Machine-learning estimates, not calculations

According to ML-predicted r2SCAN+rVV10, a film of tetragonal TaAs(101) on cubic LaPd3(111) has a work of separation per unit area of 2.32 J/m^2. At the ML-predicted r2SCAN+rVV10 level, a film of cubic MgAl2O4(100) on tetragonal BiOCl(001) shows a work of separation per unit area of 0.82 J/m^2.